Neural-network predictions:

Ti₂CrNi₉Te₄Rh₂ in P3m1
functional: ML-r²SCAN
interband ε2 (0.75 eV): 37.5

PtSnSb in P2/m
functional: ML-r²SCAN
interband ε2 (0.75 eV): 31.0

Sr₂Y₆Pt in Fm3̄m
functional: ML-r²SCAN
interband ε2 (0.75 eV): 38.3

MgMnAsO₆ in P3̄1c
functional: ML-r2SCAN+U
interband ε2 (0.75 eV): 8.2

Ti4FeNi5Pt in P-31m
functional: ML-r²SCAN
interband ε2 (0.75 eV): 46.2

Ba₉SrZnIn₈ in I4/mmm
functional: ML-r²SCAN
interband ε2 (0.75 eV): 38.8

Y₂Zr₂Sc₂CuAs₃Ir₄ in C2
functional: ML-r²SCAN
interband ε2 (0.75 eV): 27.2

Ca₂CuSbN in P2₁/m
functional: ML-r²SCAN
interband ε2 (0.75 eV): 4.84

Y3Pd2PtFe3 in P-62m
functional: ML-r²SCAN
interband ε2 (0.75 eV): 48.7

Y₂RuB₁₀ in Pbam
functional: ML-r²SCAN
interband ε2 (0.75 eV): 11.8

Sc₂FePd₃ in R3̄m
functional: ML-r²SCAN
interband ε2 (0.75 eV): 51

Y₃Bi₂Te in P6₃/mmc
functional: ML-r2SCAN+rVV10
interband ε2 (0.75 eV): 8.6

Li₃Hf₂Bi₃Pt₂₄ in R3m
functional: ML-r²SCAN
interband ε2 (0.75 eV): 52

dicobalt carbide in Pnnm
functional: ML-r²SCAN
interband ε2 (0.75 eV): 40.9

HfTiBiPt in P4mm
functional: ML-r²SCAN
interband ε2 (0.75 eV): 36.4

RuPd₅Zn₄ in P4/mmm
functional: ML-r²SCAN
interband ε2 (0.75 eV): 59